Surrogate-model predictions (not simulated directly)

AlNi3Nb2 (Pmm2) was studied in ML-r2SCAN, where its ħω_p equals 4.31 eV. Within ML-r2SCAN+rVV10, C7H11MnN5O7 (P-1) is found to have an effective mass of electrons of 6.8 m_0.